# ML estimates for known or invented materials

[ML-r²SCAN] nickel platinum fluoride NiPtF6 (No. 14): cohesive energy (E_coh) = 3.8 eV/atom
[ML-r²SCAN] cesium chromium strontium oxide CsCrSrO6 (No. 149): effective electron mass in the c direction = 24 mₑ
[ML-r²SCAN] zirconium sodium nitride Zr6NaN (No. 148): interband part of Im ε(ω) at a photon energy of 1.5 eV = 25
[ML-r2SCAN+rVV10] DySbTe2Se (No. 160), at 300 K: median lifetime of heat-carrying phonons = 17 ps
[ML-HSE06] barium calcium rhenium oxide Ba2CaReO6 (No. 2): electronic polarizability = 20 Å³ per formula unit
[ML-r²SCAN] strontium copper germanide Sr2Cu3Ge2 (No. 12): total solar absorptance of an opaque surface = 47 %
[ML-r2SCAN+rVV10 and r2SCAN] cesium scandium sulfide Cs3ScS3 (No. 160): square of the largest thickness-shear coupling factor k = 3 %
[ML-HSE06] strontium pyroarsenate (Sr2As2O7) (No. 2), (011)-oriented surface, from the bulk band edges: E_vac − E_CBM = 2.4 eV